These calculated values have been blurred a little, so none is exact

According to approximate HSE06, the N-on-C substitution and one Al atom in place of a host C atom side by side in C (Fd-3m) has a position of the +1/0 level above the VBM of -0.08 eV.